Surrogate-model predictions for possibly hypothetical materials (not calculations):

Task: estimate the ML-DFT (r2SCAN) result for CdIn$_2$LaNb$_2$O$_{12}$Zr$_2$ (P4$_2$/nnm).
Answer: predicted energy band gap 0.00 eV

Task: estimate the ML-r2SCAN+rVV10 result for K3BeBr5 (I4/mcm).
Answer: effective mass of electrons 0.36 m0

Task: estimate the ML-RPBE result for GaV$_6$Zn(111) (Amm2).
Answer: H adsorption energy (RPBE) -0.98 eV

Q: What does ML-DFT (r2SCAN) give for GdPt2Ga (Pnma)?
A: The ΔH$_f$ is -1.11 eV/atom.